RbSrAs (P4/nmm)
functional: ML-r²SCAN+rVV10
mean electron effective mass: 0.245 m_e